Surrogate-model predictions

Task: estimate the surrogate r2SCAN+rVV10 result for P4/mcc TaTe4(100) on Pnnm PtO2(010) (remark: this method failed a lab check: work of separation).
Answer: work of separation W_sep 1.04 J/m^2

Q: What does surrogate r2SCAN+rVV10 give for the interface between Zn(0001) and NaCl(110) (rock salt type) (remark: this method failed a lab check: a work of adhesion's change between two substrates)?
A: The work of separation W_sep is 0.4 J/m^2.

Task: estimate the surrogate r2SCAN+rVV10 result for YOF(0001) on MgCl₂(0001).
Answer: work of separation W_sep 0.29 J/m^2

Task: estimate the surrogate r2SCAN+rVV10 result for TaN(101̄1) [P6̄m2] on Nb₂GaC(0001).
Answer: work of separation W_sep 4.84 J/m^2